Within ML-r2SCAN+rVV10, orthorhombic P<sub>3</sub>Se<sub>4</sub> (space group Cmmm) is found to have a width of hyperbolic range of 0.424 eV.
Within ML-r2SCAN, orthorhombic La<sub>8</sub>Zn<sub>9</sub>Sb<sub>3</sub>Pd<sub>16</sub>Pt<sub>4</sub> (space group Cmcm) is found to have a width of hyperbolic range of 0.000 eV.
Within ML-r2SCAN, tetragonal HgTa<sub>2</sub>Nb<sub>2</sub>O<sub>6</sub> (space group P4/mmm) is found to have a width of hyperbolic range of 0.127 eV.
Within ML-r2SCAN, rhombohedral Ca<sub>7</sub>Ga<sub>14</sub>Cu<sub>28</sub>Pd<sub>2</sub>Au<sub>8</sub> (space group R-3m) is found to have a width of hyperbolic range of 0.000 eV.
Zr6MoBi2 (space group P-62m) was studied in ML-r2SCAN, where its width of hyperbolic range equals 0.000 eV.
Within ML-r2SCAN, monoclinic Ag<sub>8</sub>Ga<sub>3</sub> (space group C2/m) is found to have a width of hyperbolic range of 0.000 eV.
Within ML-r2SCAN, monoclinic Au<sub>5</sub>Mg<sub>2</sub>Sn<sub>2</sub> (space group C2/m) is found to have a width of hyperbolic range of 0.000 eV.
Within ML-r2SCAN, rhombohedral S<sub>2</sub>YNi<sub>2</sub> (space group R-3m) is found to have a width of hyperbolic range of 0.025 eV.
orthorhombic Mo<sub>2</sub>RhIr<sub>5</sub> (space group Amm2) was studied in ML-r2SCAN, where its width of hyperbolic range equals 0.000 eV.
Within ML-r2SCAN, orthorhombic Rh<sub>6</sub>Ru<sub>5</sub>In (space group Immm) is found to have a width of hyperbolic range of 0.000 eV.
rhombohedral Y<sub>16</sub>AlGa<sub>3</sub>GeP<sub>3</sub>Se<sub>8</sub> (space group R-3m) was studied in ML-r2SCAN+rVV10, where its width of hyperbolic range equals 0.000 eV.
Sr2PdAg3Ga4 (space group P-4m2) was studied in ML-r2SCAN, where its width of hyperbolic range equals 0.000 eV.
tetragonal GeZnSn<sub>4</sub> (space group I4<sub>1</sub>/amd) was studied in ML-r2SCAN, where its width of hyperbolic range equals 0.000 eV.
Within ML-r2SCAN, Zn5Ga4 (space group P-1) is found to have a width of hyperbolic range of 0.000 eV.
tetragonal Zn<sub>3</sub>Ni<sub>2</sub>Ge<sub>3</sub>IrRu<sub>3</sub> (space group P-42m) was studied in ML-r2SCAN, where its width of hyperbolic range equals 0.000 eV.
orthorhombic Ba<sub>3</sub>Mg<sub>3</sub>Al<sub>8</sub> (space group Immm) was studied in ML-r2SCAN, where its width of hyperbolic range equals 0.000 eV.
Within ML-r2SCAN, tetragonal ZrRhIrIn (space group I-4m2) is found to have a width of hyperbolic range of 0.790 eV.
W2Pd2Ag (space group P4/mbm) was studied in ML-r2SCAN, where its width of hyperbolic range equals 0.000 eV.
Within ML-r2SCAN, tetragonal Te<sub>4</sub>RhPd (space group P4/mmm) is found to have a width of hyperbolic range of 0.000 eV.
tetragonal HfNbGa<sub>6</sub> (space group P4/mmm) was studied in ML-r2SCAN, where its width of hyperbolic range equals 0.000 eV.
Within ML-r2SCAN, V3Pd3Al2 (space group Pmmm) is found to have a width of hyperbolic range of 0.000 eV.
Within ML-r2SCAN, tetragonal YCu<sub>4</sub>Co<sub>6</sub> (space group I-42m) is found to have a width of hyperbolic range of 0.000 eV.
rhombohedral Y<sub>10</sub>Sc<sub>2</sub>Sn<sub>4</sub>Se<sub>11</sub> (space group R3m) was studied in ML-r2SCAN, where its width of hyperbolic range equals 0.091 eV.
Within ML-r2SCAN+rVV10, orthorhombic La<sub>5</sub>Be<sub>2</sub>Sb<sub>5</sub>Se<sub>8</sub> (space group Cmmm) is found to have a width of hyperbolic range of 0.944 eV.